At the ML-r2SCAN+rVV10 level, K₅OClBr₂ (No. 71) shows an electron effective mass of 0.45 electron masses.
At the ML-r2SCAN level, W–Al glass (56 at.% W and 44 at.% Al) (remark: a learned potential made the glass) shows a density of 12.15 g/cm³.
According to ML-r2SCAN, the (0 0 1) surface of ordered BaPbZr₀.₅Ti₁.₅O₆ (No. 1) has a surface energy of 0.90 J/m².
At the ML-r2SCAN level, a dilute solid solution of germanium in Gd (No. 194) shows a heat of solution from its element of -1.40 eV.
According to ML-HSE06+SOC, the Ge/Zn₀.₈₁₂₅Cd₀.₁₂₅Mg₀.₀₆₂₅S₀.₁₂₅Se₀.₈₇₅ heterojunction grown on GaAs(110) (remark: this method failed a lab check) has an electron barrier from the first layer into the second of -0.02 eV.
At the ML-r2SCAN level, Zn₂Hf₅O₁₂ (No. 4) shows an electronic permittivity of 4.43.
According to ML-r2SCAN, Sc2Ti2O3 (C2/m) has a plasma frequency of 2.18 eV.
According to an ML model of a dielectric-dependent hybrid+SOC, KNbO3/BaSnO3 on LSAT(001) (remark: this method failed a lab check) has a hole barrier from the first layer into the second of 0.44 eV.
According to ML-r2SCAN, Co₃Be on top of HfO₂ (remark: a learned potential made the glass; this method failed a lab check) has an effective work function of 4.10 eV.
According to ML-r2SCAN+rVV10, amorphous Al₀.₄₅Hf₀.₂₄Zr₀.₁₆Si₀.₁₅Ox (remark: a learned potential made the glass) has a formation energy of -3.38 eV/atom.
At the ML-r2SCAN+rVV10 level, SrHfO₃(010)/rhombohedral GeTe(112̄0) (remark: this method failed a lab check) shows a work of separation of 0.70 J/m².
According to ML-r2SCAN, CaNb₂O₆ (No. 55) has a shear modulus of 63 GPa.
At the ML-DD-RSH-CAM with spin-orbit coupling level, LuAsSe (No. 62) shows an estimated band gap of 0.35 eV.
According to ML-HSE06, the (0 1 1) surface of Si₂PdC₃ (No. 4) (from the bulk band edges) has an ionization energy of 5.77 eV.
At the ML-r2SCAN level, amorphous Ti–Si–B (8 at.% Ti, 73 at.% Si and 19 at.% B) (remark: a learned potential made the glass) shows a density of 3.92 g/cm³.
According to ML-r2SCAN+U+rVV10, TlTiSbO₆ (No. 149) has an estimated band gap of 1.90 eV.